Estimated by a model fitted to DFT

When an iron interstitial defect neighboring zirconium replacing hafnium in m-hafnia is calculated with ML-estimated HSE06 (remark: shallow levels aren't counted), the transition level above valence band (+1/0) is 3.59 eV. We ran ML-estimated HSE06 on tungsten replacing aluminum neighboring germanium replacing aluminum in sapphire (aluminum oxide) (remark: shallow levels aren't counted) and found that its transition level above valence band (0/-1) is 5.69 eV.